Surrogate-model predictions

crystal & theory & remark & work of separation [J/m²] \\
\hline
orthorhombic YSi(010) on top of marcasite-type NiSb$_2$(101) & estimated r²SCAN+rVV10 & - & 1.91 \\
NaTl-type LiGa(100) on top of rhombohedral Ba$_2$BiSbO$_6$(01$\bar{1}$2) & estimated r²SCAN+rVV10 & this method failed a lab check: work of separation & 0.83 \\
RuAl(110) coating on MgB$_2$(10$\bar{1}$1) (aluminium diboride type) & estimated r²SCAN+rVV10 & this method has passed no lab check, and failed one on pairs that react & 3.57 \\
orthorhombic Cr$_3$C$_2$(001) on top of cubic BaZrO$_3$(110) & estimated r²SCAN+rVV10 & this method failed a lab check: work of separation & 1.8 \\
monoclinic Nb$_2$O$_5$(100) on top of cubic Mg$_2$Sn(111) & estimated r²SCAN+rVV10 & - & 1.04 \\
P63mc AlN(10-10) on Pnnm FeAs2(001) & estimated r²SCAN+rVV10 & - & 1.96 \\
P-4m2 HgCdTe2(001) [zincblende (100)] on P4/nmm PrOI(001) & estimated r²SCAN+rVV10 & - & 0.19 \\
La(001) coating on Pd$_2$Si(10$\bar{1}$1) (Fe2P type) & estimated r²SCAN+rVV10 & this method has passed no lab check, and failed one on pairs that react & 3.03 \\
P2/c ZnWO4(010) on R-3 BaSnF6(01-12) & estimated r²SCAN+rVV10 & - & 0.65 \\
P-6m2 MoC(10-10) on Pnma LaAsTe(001) & estimated r²SCAN+rVV10 & this method failed a lab check: work of separation & 1.57 \\
antiperovskite Ti$_3$AlN(110) on top of rhombohedral B(11$\bar{2}$0) & estimated r²SCAN+rVV10 & this method failed a lab check: work of separation & 4.68 \\
P21/c NdCuS2(001) on Pm-3m Ca3SnO(110) & estimated r²SCAN+rVV10 & - & 1 \\
hexagonal Mg(0001) on top of tetragonal TiAl(110) & estimated r²SCAN+rVV10 & - & 1.91 \\
hexagonal Ru(10$\bar{1}$1) on top of CrB-type NiB(010) & estimated r²SCAN+rVV10 & - & 3.84 \\
P42/mnm MnO2(110) on P6222 CrSi2(10-10) & estimated r²SCAN+rVV10 & - & 2.88 \\
hexagonal V$_2$AlC(0001) on top of cubic LaSb(100) & estimated r²SCAN+rVV10 & - & 2.47 \\
tetragonal SrNb$_4$O$_6$(001) on top of cubic Fe(111) & estimated r²SCAN+rVV10 & - & 1.89 \\
tetragonal Ga$_2$AsP(100) [zincblende (110)] on top of tetragonal CaHCl(001) & estimated r²SCAN+rVV10 & - & 0.28 \\
α-Pt$_2$Si(100) on top of MoSi2-type TaNi$_2$(001) & estimated r²SCAN+rVV10 & - & 3.87 \\
rock-salt GdSb(100) on top of orthorhombic InBr(010) & estimated r²SCAN+rVV10 & this method failed a lab check: work of separation & 0.82 \\
orthorhombic IrGe(011) on top of trigonal ZrTe$_2$(0001) & estimated r²SCAN+rVV10 & - & 0.68 \\
cubic PdCu$_3$(111) on top of cubic HfB$_{12}$(111) & estimated r²SCAN+rVV10 & - & 4.18 \\
Ti(0001) on NbSi2(11−21) (C40 structure) & estimated r²SCAN+rVV10 & this method has passed no lab check, and failed one on pairs that react & 4.37 \\
tetragonal TiAl$_3$(101) on top of hexagonal Cd(0001) & estimated r²SCAN+rVV10 & - & 1.92 \\
rock-salt PaAs(100) on top of cubic NaCl(110) & estimated r²SCAN+rVV10 & this method failed a lab check: work of separation & 0.56 \\
Ag(111) coating on ZrSi(210) (FeB type) & estimated r²SCAN+rVV10 & this method has passed no lab check, and failed one on pairs that react & 2.14 \\
P6/mmm SrPd5(11-21) on P63/mmc AlTi4N3(0001) & estimated r²SCAN+rVV10 & - & 4.39 \\
P4/mmm CoPt(001) on R-3m Bi(0001) & estimated r²SCAN+rVV10 & - & 2.16 \\
cubic Ge(111) on top of trigonal CaMg$_2$Bi$_2$(0001) & estimated r²SCAN+rVV10 & - & 1.16 \\
tetragonal CoPt(001) on top of tetragonal ZnGeP$_2$(110) & estimated r²SCAN+rVV10 & this method failed a lab check: work of separation & 3.43 \\
orthorhombic Mo$_2$C(010) on top of hexagonal InN(10$\bar{1}$0) & estimated r²SCAN+rVV10 & this method failed a lab check: work of separation & 3.01 \\
Pa-3 PdAs2(110) on P21/m Ta2Se3(10-1) & estimated r²SCAN+rVV10 & - & 0.57 \\